Machine-learning estimates, not calculations

crystal; functional; remark; ideal work of separation (W_sep) [J m-2]
Ti₃InN(100) (Pm-3m) grown on CsPbCl₃(100) (Pm-3m); surrogate r²SCAN+rVV10; this method failed a lab check: work of separation; 0.96